Learned estimates of DFT results (not first-principles results)

Formula  Space group  Method  Result
Ca2ZnAlSi4O12  C2, #5  ML-r²SCAN+U and HSE06  ε_inf 2.92
Bi2MgS4  Cc  ML-r²SCAN  ε_elec from r2SCAN 9.0
K2Li(SCN)3  Cc, #9  ML-r²SCAN  ε_inf 2.74
Sr2LuSbO6  P2_1/c, #14  ML-HSE  ε_inf 3.61